Predictions of a model fitted to DFT (not calculations)

YLaRh2In4 (Amm2)
functional: ML-DFT-r2SCAN
unscreened Drude plasma frequency ħω_p: 3.8 eV

strontium gold nitride (Sr4Au2N) (#64)
functional: ML-DFT-r2SCAN
unscreened Drude plasma frequency ħω_p: 2.3 eV

Sc3RhZn intermetallic (#69)
functional: ML-DFT-r2SCAN
unscreened Drude plasma frequency ħω_p: 2.7 eV

Ga3In4Zr2Mg3La5 (#119)
functional: ML-DFT-r2SCAN
unscreened Drude plasma frequency ħω_p: 1.8 eV

ZrOs2 intermetallic (#194)
functional: ML-DFT-r2SCAN
unscreened Drude plasma frequency ħω_p: 3.1 eV

Ba2MgAu4Sb3 (P-4m2)
functional: ML-r2SCAN+rVV10
unscreened Drude plasma frequency ħω_p: 3.5 eV

La2Mg4AlAu intermetallic (#38)
functional: ML-DFT-r2SCAN
unscreened Drude plasma frequency ħω_p: 2.7 eV

TiPdCuGa intermetallic (#216)
functional: ML-DFT-r2SCAN
unscreened Drude plasma frequency ħω_p: 3.3 eV

Sc6Al6V6Rh intermetallic (#71)
functional: ML-DFT-r2SCAN
unscreened Drude plasma frequency ħω_p: 1.9 eV

strontium palladium zinc phosphide (Sr2PdZn2P3) (#194)
functional: ML-DFT-r2SCAN
unscreened Drude plasma frequency ħω_p: 3.0 eV

HfU3Ni4 intermetallic (#6)
functional: ML-DFT-r2SCAN
unscreened Drude plasma frequency ħω_p: 2.1 eV

HfZrCuAl intermetallic (#119)
functional: ML-DFT-r2SCAN
unscreened Drude plasma frequency ħω_p: 2.8 eV